InO (indium monoxide) exhibits an ML-estimated bandgap of 1.6 eV.
Ba2V2Zn0.9Mn0.1O8 possesses an ML-estimated bandgap of 1.9 eV.